README: all listed values are machine-learned estimates of what the stated method would give and should not be cited as calculations or measurements. Some random noise has been added.

Method: surrogate HSE06 hybrid DFT; property: pairing energy (neutral defects, energy cost of separating the pair); structure: Cd on B's site next to Cl on As's site in cubic BAs (F-43m); value: about 2.8 eV.
With exchange and correlation described by surrogate r2SCAN meta-GGA, the work of separation (relaxed, with the impurity staying on whichever surface gives the lower energy) for In(101) in contact with CoSi₂(110) across an interface containing 5.0 atoms/nm² of Cl (remark: not checked against measurements) is about 0.7 J/m^2.
Entry for a complex of substitutional Sn and Cr at an interstitial site in α-Ge: surrogate HSE06 hybrid DFT pair binding energy (positive means attraction) for neutral pair from neutral constituents = 0.4 eV.
Question: For Zn substituting for W paired with substitutional C on the S site at nearest-neighbour distance in 1L-WS₂, what is the neutral complex binding energy in surrogate HSE06 hybrid DFT? Answer: 1.40 eV.
Estimated relaxed separation energy per unit area for Pd(111)/Mo₂C(111) with N at 3/4 monolayer coverage between film and substrate (remark: this method has passed no lab check, and failed one on pairs that react) (surrogate r2SCAN+rVV10): 2.2 J/m^2.
The surrogate r2SCAN meta-GGA result for the interfacial segregation energy of a single Ag interstitial placed at the Sc₂Pt-on-Si(111) interface (remark: an idealized interface) is -0.8 eV.
Method: surrogate HSE06 hybrid DFT; property: Eb (isolated defects minus complex) for neutral defects; structure: an yttrium substitutional on zinc neighboring interstitial chromium in ZnTe (F-43m); value: about 0.5 eV.
Going by surrogate HSE06 hybrid DFT, the pairing energy for neutral defects (positive = bound) for F on O's site next to interstitial Ru in rutile SnO2 (P42/mnm) should be 0.14 eV.
Q: What is the surrogate HSE06 hybrid DFT binding energy Eb (positive if bound) for neutral defects for the Mn_Ga–C_Ga complex in monoclinic gallia? A: 0.67 eV.
Method: surrogate HSE06 hybrid DFT; property: E_b (positive = bound) for neutral defects; structure: Ga on Zn's site next to interstitial Cl in wurtzite ZnO (P63mc); value: 2.5 eV.
At the surrogate r2SCAN+rVV10 level, the relaxed work of adhesion for Zn(0001) in contact with W-terminated WC(0001) across an interface containing 2.0 atoms/nm² of Al (remark: this method has passed no lab check, and failed one on pairs that react) is about 2.90 J/m^2.
Note that the surrogate HSE06 hybrid DFT binding energy of the complex (neutral defects, energy released on pairing) for a Si_As-Naᵢ pair in CuAu-I ordered In₀.₅Ga₀.₅As (an ordered alloy) is 0.70 eV.
For an interstitial W atom bound to a single Mg2V defect in diamond-cubic Ge (remark: all defects neutral), we find the surrogate HSE06 hybrid DFT incremental interstitial binding energy to be 2.39 eV.
Within surrogate r2SCAN meta-GGA, the interfacial work of separation for the Ni(111)/LaOBr(001) interface after the addition of B at a dose of 1.2e15 cm^-2 (remark: not checked against measurements) comes to 0.24 J/m^2.
